{"compound": "Ga8Au5Ge", "space_group": "I-4", "method": "ML-r2SCAN", "absorptive part of the interband relative permittivity at 2 eV": 28.4}
{"compound": "Hf3Fe2Cu", "space_group": "P4/mmm", "method": "ML-r2SCAN", "absorptive part of the interband relative permittivity at 2 eV": 18.0}
{"compound": "IrTb2As6", "space_group": "Pbam", "method": "ML-r2SCAN", "absorptive part of the interband relative permittivity at 2 eV": 16.9}
{"compound": "Pt4NbZr", "space_group": "C2/m", "method": "ML-r2SCAN", "absorptive part of the interband relative permittivity at 2 eV": 15.3}
{"compound": "AgCa2", "space_group": "Pnma", "method": "ML-r2SCAN", "absorptive part of the interband relative permittivity at 2 eV": 6.34}
{"compound": "Ir2Mn", "space_group": "C2/m", "method": "ML-r2SCAN", "absorptive part of the interband relative permittivity at 2 eV": 37.6}
{"compound": "VTa3", "space_group": "P4/mmm", "method": "ML-r2SCAN", "absorptive part of the interband relative permittivity at 2 eV": 14.8}
{"compound": "Pt3W", "space_group": "Pmmn", "method": "ML-r2SCAN", "absorptive part of the interband relative permittivity at 2 eV": 35.0}
{"compound": "Sr2Y6Au3", "space_group": "P-62m", "method": "ML-r2SCAN", "absorptive part of the interband relative permittivity at 2 eV": 13.4}
{"compound": "Sc2IrHf6", "space_group": "P-62m", "method": "ML-r2SCAN", "absorptive part of the interband relative permittivity at 2 eV": 20.5}
{"compound": "La6MnCu3Ge11Rh12", "space_group": "P-4m2", "method": "ML-r2SCAN", "absorptive part of the interband relative permittivity at 2 eV": 15.7}
{"compound": "MgPd12Ag3", "space_group": "P4/mmm", "method": "ML-r2SCAN", "absorptive part of the interband relative permittivity at 2 eV": 15.4}
{"compound": "Pd3Cu2Ca", "space_group": "P-3m1", "method": "ML-r2SCAN", "absorptive part of the interband relative permittivity at 2 eV": 17.8}
{"compound": "Sr4Zr15SiPt4Rh9", "space_group": "I4mm", "method": "ML-r2SCAN", "absorptive part of the interband relative permittivity at 2 eV": 14.9}
{"compound": "Pt5Mg2B", "space_group": "I4mm", "method": "ML-r2SCAN", "absorptive part of the interband relative permittivity at 2 eV": 24.9}
{"compound": "NaO2", "space_group": "Immm", "method": "ML-r2SCAN", "absorptive part of the interband relative permittivity at 2 eV": 0.501}